Neither calculated nor measured, every value below is a machine-learned model's estimate of what the named method would find. Some random noise has been added.

Applied to a-TaYO4 on Si(100) with substitutional Zn on the Si site at the interface (remark: an idealized interface; a learned potential made the glass), estimated r2SCAN meta-GGA gives the solute segregation energy (energy with the dopant at its preferred interface site less that with it in the semiconductor) as about -0.7 eV.
As for a single As atom replacing Ge located at the Ge(110)/Sb boundary (remark: an idealized interface), the dopant segregation energy (best interface site relative to the semiconductor interior, negative if the interface is preferred) with estimated r2SCAN meta-GGA comes out at -1.0 eV.
[estimated HSE06 hybrid DFT] The pair binding energy (neutral pair from neutral constituents, positive = bound) for Cl on O's site next to Hf on Zn's site in wurtzite ZnO (P63mc) is about -1.66 eV.
The estimated r2SCAN meta-GGA functional places the interface segregation energy (referenced to the dopant inside the semiconductor, negative if the best interface site attracts it) for substitutional Se in the interfacial region of Nb3Rh/Si(110) (remark: an idealized interface) at -1.82 eV.
For a Zr vacancy paired with a S interstitial defect in monoclinic ZrO<sub>2</sub>, the E<sub>b</sub> for neutral defects (> 0 is attractive) at the estimated HSE06 hybrid DFT level of theory is 8.62 eV.
The value we adopt for the estimated r2SCAN meta-GGA best-site segregation energy of an extra Sc atom between lattice sites where Nb3Ge meets Ge(110) (remark: an idealized interface) is -2.71 eV.
Entry for an extra C atom between lattice sites at the Si(110) face beneath a layer of NiP3 (remark: an idealized interface): estimated r2SCAN meta-GGA interfacial segregation energy = -1.8 eV.
For Sb on O's site next to interstitial Hf in theta-Al2O3 (C2/m), estimated HSE06 hybrid DFT gives the Eb (positive = bound) for neutral defects as 4.4 eV.
Within estimated r2SCAN meta-GGA, the work of separation for the Fe(110)-on-Pd-ended PdCoO2(0001) interface carrying 7.3e14 S atoms per square centimetre (remark: not checked against measurements) comes to 2.3 J m-2.
Checked the estimated r2SCAN meta-GGA film-substrate work of separation (including relaxation, with the impurity remaining on the surface where it is more stable) for the Au(001)/CoSi(110) interface with S at a dose of 4.9e14 cm^-2 (remark: not checked against measurements) and got 1.03 J m-2.
Question: For the Al(001)/corundum-type Al2O3(0001) boundary decorated with 8.2e14 N atoms per square centimetre (remark: this method failed a lab check: a work of adhesion's change between two substrates), what is the relaxed work of separation (cost per unit area of detaching the film, with the impurity on the more favourable face) in estimated r²SCAN+rVV10? Answer: 1.7 J m-2.
For a complex of one vacancy and three Bi on adjoining lattice sites in diamond-cubic Ge (Fd-3m, no. 227) with an interstitial Nb atom attached, the capture energy (drop in energy on adding one neutral interstitial to the neutral cluster) expected from estimated HSE06 hybrid DFT is 1.6 eV.
In estimated r2SCAN meta-GGA, the interfacial dopant segregation energy associated with an extra Sc atom between lattice sites where V3Rh meets SiGe(100) (remark: an idealized interface) is -3.4 eV.
The relaxed work of separation (impurity left on the energetically preferred surface) that estimated r²SCAN+rVV10 assigns to MoB2(10-14) coated with RuAl(110), with S impurities at 4.3e14 cm⁻² at the boundary (remark: this method has passed no lab check, and failed one on pairs that react) is about 1.51 J m-2.
Q: What is the estimated HSE06 hybrid DFT association energy (energy released on pairing) for neutral pair from neutral constituents for S replacing Si complexed with Li replacing Si in zinc-blende Si₀.₅Ge₀.₅ (atomically ordered alloy)? A: about 1.78 eV.
Note that the estimated HSE06 hybrid DFT association energy (positive if bound) for neutral defects for Be on Ge's site next to Te on Ge's site in diamond-cubic Ge (Fd-3m) is 2.1 eV.
This section concerns a pair made of Al in an interstitial position and W replacing Ge in zinc blende Si0.5Ge0.5 (F-43m, #216, atomically ordered alloy), whose pair binding energy (positive = bound) for neutral pair from neutral constituents in estimated HSE06 hybrid DFT is about 2.5 eV.
